Estimates from a network trained on simulations (not simulated directly).

When the HfGa3/InGaAs2(110) metal-semiconductor junction is calculated with ML-r²SCAN, the energy per unit interface area is 0.90 J/m2.
We ran ML-r²SCAN on amorphous tantalum-silicon-boron (58 at.% Ta, 13 at.% Si and 29 at.% B) (remark: a learned potential made the glass; the modulus is about 15% above a fully relaxed glass's) and found that its Young's modulus (Y) is 244 GPa.
When ScTaSiAs2 in P31m is calculated with ML-r²SCAN, the predicted E_gap is 0.00 eV.
We ran ML-r²SCAN on iron-cobalt-yttrium-boron metallic glass (43 at.% Fe, 32 at.% Co, 5 at.% Y and 20 at.% B) (remark: a learned potential made the glass; the modulus is about 15% above a fully relaxed glass's) and found that its Young's modulus (Y) is 157 GPa.
We ran ML-r²SCAN on K and Pd on each other's sites in K3Pd2O4 in Cmcm (charge: 0) and found that its site-exchange energy for two neighboring atoms is 2.57 eV.
When La3LuO6 in Ia-3 is calculated with ML-r²SCAN, the bulk modulus K is 126 GPa.
We ran ML-r²SCAN on TbCuSb2 in P4/nmm and found that its electron-phonon resistivity at 300 K is 21.4 micro-ohm cm.
When the junction between AlP0.4375Sb0.5625 and In0.125Al0.875As0.375P0.625 on a (001) GaAs substrate is calculated with ML-HSE06+SOC (remark: this method failed a lab check), the valence band offset ΔEv (positive if lower in In0.125Al0.875As0.375P0.625) is 0.91 eV.
When K and Sc on each other's sites in K3Sc(PO4)2 in P-3 (charge: 0) is calculated with ML-r2SCAN+U, the site-exchange energy for two neighboring atoms is 2.96 eV.
When a-Hf30.2Al3.7O66 is calculated with ML-r2SCAN+rVV10 (remark: a learned potential made the glass), the Young's modulus (Y) is 153 GPa.
We ran ML-r2SCAN with HSE06 band edges on ErZn12 on InGaP2(001) (remark: this method failed a lab check; 4f levels left out) and found that its n-SBH is 0.67 eV.
When amorphous Sn69Si25Ga6 oxide is calculated with ML-r2SCAN+rVV10 (remark: a learned potential made the glass), the Young's modulus (Y) is 102 GPa.
When the interface between NbGa and amorphous HfO2 is calculated with ML-r²SCAN (remark: a learned potential made the glass), the work of separation with slabs frozen at the interface geometry is 1.30 J/m2.
We ran ML-r2SCAN+rVV10 on CsGaSe2 in I-4m2 and found that its enthalpy of formation is -1.06 eV/atom.
When GdCuAl3 in I4mm is calculated with ML-r²SCAN, the enthalpy of formation is -0.47 eV/atom.
When Sr and Pd on each other's sites in Sr6MgPd in Amm2 (charge: 0) is calculated with ML-r²SCAN, the site-exchange energy for two neighboring atoms is 1.85 eV.
We ran ML-r2SCAN+rVV10 on a-Sn20.7Hf9.7Si3O66.7 (remark: a learned potential made the glass) and found that its ΔEf is -2.39 eV/atom.
When Na2LiAsS4 in C2 is calculated with ML-r²SCAN, the enthalpy of formation is -0.92 eV/atom.
When chlorine replacing sulfur in CaY2S4 in Pnma is calculated with ML-r2SCAN+rVV10 with HSE06 band edges (remark: further charges may be stable), the acceptor level (0/-) above Ev is 2.90 eV.
When the (211) surface of Y3MnNi2Ir12 in Amm2 is calculated with ML-r²SCAN, the surface energy per unit area is 2.29 J/m2.
When WSSe monolayer (S side down) contacted by PtTe2 is calculated with ML-r2SCAN+rVV10 with HSE06 band edges (remark: this method failed a lab check), the n-SBH is 0.44 eV.
When Nd2Fe12Sb7 in P-6 is calculated with ML-r²SCAN, the G is 33.1 GPa.
We ran ML-r²SCAN on Bi and Li on each other's sites in Li8PbBi2ZnO12 in P2 (charge: 0) and found that its site-exchange energy for two neighboring atoms is 1.76 eV.
When C5H15F2NAsW in P-1 is calculated with ML-r2SCAN+rVV10, the hole effective mass is 17.7 m_0.